{"formula": "orthorhombic gallium(III) telluride", "sg": "Imm2, #44", "xc": "ML-DFT-r2SCAN", "polaron effective mass m_p* (holes) [m₀]": 0.54}
{"formula": "Bi4S3Se3", "sg": "Cm", "xc": "ML-r²SCAN+rVV10 and r²SCAN", "polaron effective mass m_p* (holes) [m₀]": 0.61}
{"formula": "orthorhombic Sr5In4Ga6Te10Se10", "sg": "Amm2, #38", "xc": "ML-r²SCAN+rVV10 and r²SCAN", "polaron effective mass m_p* (holes) [m₀]": 1.04}
{"formula": "ThTiO4", "sg": "P2/c", "xc": "ML-DFT-r2SCAN", "polaron effective mass m_p* (holes) [m₀]": 5.0}
{"formula": "orthorhombic K2Co3Au2S2F6", "sg": "Cmme, #67", "xc": "ML-DFT-r2SCAN", "polaron effective mass m_p* (holes) [m₀]": 3.49}
{"formula": "RhSbSe4", "sg": "C2/m", "xc": "ML-r²SCAN+rVV10 and r²SCAN", "polaron effective mass m_p* (holes) [m₀]": 0.57}
{"formula": "matlockite-type calcium hydride bromide", "xc": "ML-r²SCAN+rVV10 and r²SCAN", "polaron effective mass m_p* (holes) [m₀]": 2.16}
{"formula": "triclinic La4Ti3O12", "sg": "P-1, #2", "xc": "ML-DFT-r2SCAN", "polaron effective mass m_p* (holes) [m₀]": 10.4}
{"formula": "rhombohedral ordered Mg0.5Zn0.5Se", "sg": "R3m, #160", "xc": "ML-r²SCAN+rVV10 and r²SCAN", "polaron effective mass m_p* (holes) [m₀]": 1.13}
{"formula": "monoclinic ZnNa2(CN)4", "sg": "Cc, #9", "xc": "ML-DFT-r2SCAN", "polaron effective mass m_p* (holes) [m₀]": 18.0}
{"formula": "GdBi(AsO4)2", "sg": "I-4m2", "xc": "ML-DFT-r2SCAN", "polaron effective mass m_p* (holes) [m₀]": 3.28}
{"formula": "tetragonal Ra4As2O", "sg": "I4mm, #107", "xc": "ML-r²SCAN+rVV10 and r²SCAN", "polaron effective mass m_p* (holes) [m₀]": 0.82}
{"formula": "trigonal CaPdTeO6", "sg": "P312, #149", "xc": "ML-DFT-r2SCAN", "polaron effective mass m_p* (holes) [m₀]": 9.1}
{"formula": "orthorhombic Ag2Bi2SeS3", "sg": "Imm2, #44", "xc": "ML-r²SCAN+rVV10 and r²SCAN", "polaron effective mass m_p* (holes) [m₀]": 0.38}
{"formula": "monoclinic CsPO2S", "sg": "P21/c, #14", "xc": "ML-DFT-r2SCAN", "polaron effective mass m_p* (holes) [m₀]": 18.0}
{"formula": "orthorhombic KBa2Er6Ir3Se12", "sg": "Ima2, #46", "xc": "ML-r²SCAN+rVV10 and r²SCAN", "polaron effective mass m_p* (holes) [m₀]": 1.83}